crystal, space group, case, theory, result
GaNdOS₂, "P2₁, monoclinic", at 300 K, ML-r2SCAN meta-GGA, isotopically pure lattice thermal conductivity 4.4 W/(m K)
MgCu₂GeSe₂S₂, "Cm, monoclinic", temperature: 300, ML-r2SCAN meta-GGA, mean lattice thermal conductivity with one isotope of each element at 300 K by the Boltzmann equation in r2SCAN 4.8 W/(m K)
NpLi₂Rb₂Te₄, "I4₁/amd, tetragonal", at 300 K, ML-r²SCAN+rVV10, isotopically pure lattice thermal conductivity 1.46 W/(m K)
Ca₁₂Sr₃BaSi₈, "P3̄1c, trigonal", temperature: 300, ML-r²SCAN+rVV10, mean lattice thermal conductivity with one isotope of each element at 300 K by the Boltzmann equation in r2SCAN 1.37 W/(m K)